Surrogate-model predictions

Formula & System & Method & Association energy for $\mathrm{Nb_{Hf}}^{0}$ + $\mathrm{V_{O}}^{0}$ -> ($\mathrm{Nb_{Hf}}$-$\mathrm{V_{O}}$)$^{0}$ (positive = bound) [eV] \\
\hline
ferroelectric orthorhombic hafnium oxide & vacancy–Nb defect pair (VO–NbHf) & estimated HSE06 hybrid DFT & 0.67 \\